# Machine-learning estimates for known or invented materials (not calculations)

Al$_{0.375}$Ga$_{0.625}$As$_{0.875}$P$_{0.125}$/GaP heterojunction (substrate: GaP(001))
functional: ML-HSE06 + spin-orbit coupling
remark: this method failed a lab check
VBO (first layer relative to the second layer): 0.43 eV

Cu$_3$S$_4$ [P6$_3$/m, no. 176], (11$\bar{2}$3) facet
functional: ML-r2SCAN
r²SCAN adsorption energy of H: -0.39 eV